triclinic C14H24Ag2F4O4S4 (P-1, #2) by ML-r²SCAN+rVV10 → effective mass of electrons 4.7 mₑ
junction between In0.1875Al0.8125As and In0.5625Al0.125Ga0.3125As grown on GaSb(001) by ML-HSE06 + spin-orbit coupling (remark: this method failed a lab check) → valence band offset Ev(In0.1875Al0.8125As) − Ev(In0.5625Al0.125Ga0.3125As) -0.22 eV
monoclinic Ag2CdSiTeSe3 (Cm, #8), point defect C(Te) by ML-r²SCAN+rVV10 with HSE06 band edges (remark: further charges may be stable) → charge-state transition level (-1/0) referenced to the VBM 0.26 eV
triclinic K2CdZrSe4 (P-1, #2) by ML-r²SCAN+rVV10 → bulk modulus 28.4 GPa
rhombohedral Ca4Ag4P12S27O9 (R3m, #160) by ML-HSE06 → predicted bandgap energy 3.61 eV
Fd-3m Ge(110)/P-31m PbSb2O6(11-20) interface by ML-r²SCAN+rVV10 with HSE06 band edges → valence band offset Ev(Ge) − Ev(PbSb2O6) 2.45 eV
amorphous Bi0.96Si0.04O1.52 by ML-r2SCAN (remark: a learned potential made the glass) → static relative permittivity 25.3
amorphous Nb0.51Ge0.33Ti0.16O2.255 by ML-r²SCAN+rVV10 (remark: a learned potential made the glass) → mass density 4.01 g/cm³
orthorhombic Ti3Mn2SnO10 (Cmcm, #63) by ML-r²SCAN+U and PBEsol+U → total (electronic + ionic) dielectric constant 29.2
Sm3Y4NbGaC5 (C2/m) by ML-r2SCAN → intrinsic resistivity at 300 K 123 μΩ cm
CdAlSiAs3 (P21) by ML-r2SCAN → mh 0.48 mₑ
triclinic Cs4Mg3Si2Hg3Te6Se6 (P-1, #2), temperature: 300 by ML-r2SCAN → isotropic average of the lattice thermal conductivity tensor at room temperature without isotopic disorder (phonon Boltzmann equation, r2SCAN meta-GGA) 0.240 W m-1 K-1
C10F8Br2SN2 (P1) by ML-r²SCAN+rVV10 → effective mass of electrons 5.4 mₑ
amorphous Si83Sn17 oxide by ML-r²SCAN with HSE06's shift (remark: a learned potential made the glass; this method failed a lab check) → predicted Eg (Tauc) 4.91 eV
amorphous Sr0.39As0.28Te0.2Se0.13 by ML-r²SCAN+rVV10 (remark: a learned potential made the glass) → ΔEf -1.10 eV per atom
P6_3mc CdS(10-10)/Pmn2_1 Cu3AsS4(010) interface by ML-r²SCAN+rVV10 with HSE06 band edges → valence band offset Ev(CdS) − Ev(Cu3AsS4) -0.88 eV